hexagonal Nb2AlC (P6_3/mmc, #194)
functional: ML-r2SCAN
resistivity at 300 K: 16.6 μΩ cm

InAlAs (In fraction 0.75)–InGaP (In fraction 0.4375) heterointerface, coherently strained to (110)-oriented InP
functional: ML-HSE06 + SOC
remark: this method failed a lab check
hole barrier from the first layer into the second: 0.24 eV

melt-quenched amorphous As8Se90S2
functional: ML-r2SCAN+rVV10
remark: a learned potential made the glass
formation energy: 0.08 eV/atom

triclinic TiSb2O7 (P-1, #2)
functional: ML-HSE06
estimated band gap: 3.60 eV

tetragonal SrSc2O2 (P4/mmm, #123), (110)-oriented surface
functional: ML-r2SCAN
work function: 2.73 eV

triclinic C24H22O12P4Rb2 (P-1, #2)
functional: ML-r2SCAN+rVV10
electron effective mass: 6.7 m_e

triclinic O19H14NP (P-1, #2)
functional: ML-r2SCAN+rVV10
hole mass: 36 m_e

orthorhombic LiNbMoO6 (Pbcn, #60), interstitial Li diffusion, ion charge: 2, path: the easiest
functional: ML-r2SCAN on a learned potential's paths
migration barrier: 0.57 eV